Surrogate-model predictions

compound  space group  system  functional  result
alpha-Al2O3  R-3c, No. 167  Ga-Te pair (Ga_Al–Te_O)  ML-estimated HSE06  binding energy (positive means attraction) for Ga_Al^{0} + Te_O^{0} -> (Ga_Al-Te_O)^{0} 0.38 eV
CuAu-I ordered InGaAs2  -  C-Re pair (C_As–Re_In), ordered alloy  ML-HSE06  binding energy (positive means attraction) for C_As^{1-} + Re_In^{1+} -> (C_As-Re_In)^{0} 0.32 eV